Estimates, from a fitted model

Regarding CoTi2O4, its ML-estimated stiffness coefficient C12 is 132 GPa.